| crystal | symmetry | theory | hole mass [m_e] |
|---|---|---|---|
| rhombohedral C2 Ca1 Cd1 O6 | No. 148 | ML-DFT-r2SCAN | 3.3 |